# Surrogate-model predictions for possibly hypothetical materials

| compound | method | remark | n-type barrier height [eV] |
|---|---|---|---|
| Tl(10-10)–WSSe monolayer (S side down) interface | ML-r2SCAN+rVV10 with HSE06 band edges | this method failed a lab check | 0.2 |
| Rh(111)–ZrS2 monolayer interface | ML-r2SCAN+rVV10 with HSE06 band edges | this method failed a lab check | 0.6 |
| TaN(110)–BiOBr monolayer interface | ML-r2SCAN+rVV10 with HSE06 band edges | this method failed a lab check | -0.5 |
| Tl(0001)–BiOBr monolayer interface | ML-r2SCAN+rVV10 with HSE06 band edges | this method failed a lab check | -0.5 |